Surrogate-model predictions

ML-predicted HSE gives C on Ti's site next to interstitial vanadium (V, which isn't a vacancy) in anatase TiO2 [I41/amd] a pairing energy for C_Ti⁰ + vanadiumᵢ³⁺ ⇌ (C_Ti–vanadiumᵢ)³⁺ (positive means attraction) of 1.33 eV.
estimated HSE06 gives B on the Si sublattice immediately neighbouring Ta substituting for Si in zircon, ZrSiO4 a binding energy of the neutral pair of 4.81 eV.
ML-predicted r2SCAN predicts that Ru(i) in the +2 charge state in Al2O3 [C2/m] (θ-phase) has a migration energy of 1.13 eV.
surrogate HSE06 predicts that a Na atom at an interstitial site beside Ti replacing a Ga atom in β-Ga2O3 [C2/m] (remark: shallow levels aren't counted) has a position of the +2/+1 level above the VBM of 3.13 eV.
ML-HSE06 gives Y replacing a Sn atom paired with a Cr interstitial in rutile SnO2 a Fermi-level-dependent binding energy at the conduction band's bottom of 0.77 eV.
surrogate HSE06 predicts that O in interstitial configuration in the 0 charge state in AlAs [F-43m] (zinc-blende) has a migration barrier of 2.34 eV.
ML-estimated HSE06 gives a Zn_Ga substitution next to interstitial Cl in wurtzite GaN a binding energy (positive if they attract) (Zn_Ga(-1) + Cl_i(0) → Zn_Ga–Cl_i(-1)) of 0.55 eV.
ML-estimated HSE06 predicts that the +3 state of As substituting O and migrating via a O vacancy in HfO2 (monoclinic) has a migration barrier of 2.64 eV.
estimated HSE06 gives a single P atom replacing W with substitutional Ta on the W site as its nearest neighbour in bulk 2H-WS2 (remark: shallow levels aren't counted) a ε(-1/-2) − E_V of 0.71 eV.
ML-predicted r2SCAN gives Nb migration by the interstitial mechanism in Si [Fd-3m] (diamond-cubic, charge 0) a diffusion barrier of 2.24 eV.
surrogate HSE06 gives the Ag_In-S_O pair in bixbyite In2O3 a binding energy (attraction positive) for Ag_In(+1) + S_O(+4) → Ag_In–S_O(+5) of 3.99 eV.
ML-HSE06 predicts that Hf at a site normally held by Zn adjacent to one Sn atom in place of a host Zn atom in InGaZnO4 [P2/m] (an ordered alloy) has an association energy for Hf_Zn(+2) + Sn_Zn(+2) → Hf_Zn–Sn_Zn(+4) of -1.08 eV.
ML-predicted HSE06 predicts that interstitial Cl next to interstitial H in tetragonal SrTiO3 has a complex binding energy, Cl_i(+1) + H_i(+1) → Cl_i–H_i(+2) of 0.13 eV.
surrogate HSE06 predicts that Be at an Al site paired with a Mo atom occupying an Al site in wurtzite AlN (remark: shallow levels aren't counted) has a transition level above valence band (+1/0) of 2.44 eV.
ML-estimated HSE06 gives the nearest-neighbour pair of Si on the C sublattice and interstitial Cr in 4H-SiC a complex binding energy, Si_C(0) + Cr_i(0) → Si_C–Cr_i(0) of 0.6 eV.
ML-estimated HSE06 gives the +2 state of the interstitial Pd atom in BN (hexagonal) a migration barrier of 0.46 eV.